Zr2Pd2AlBi (space group I-42d, No. 122), bismuth diffusing interstitially, path: the easiest by ML-HSE06 on a learned potential's paths → E_mig 1.14 eV
Zr3TeO (space group R-3m, No. 166), (10-14) face by an ML model of the study of adsorption in HSE06+D4 (starting from r2SCAN's structures) → H adsorption energy (HSE06+D4) -1.26 eV
BaAu2SnSe4 (space group I222, No. 23), potassium on the barium site by ML-HSE (remark: further charges may be stable) → (0/−1) defect level above the top of the valence band 0.01 eV
Fe11H16MnNO4 (space group P2_1, No. 4) by ML-r2SCAN+rVV10 → hole effective mass m_p* 16.9 m₀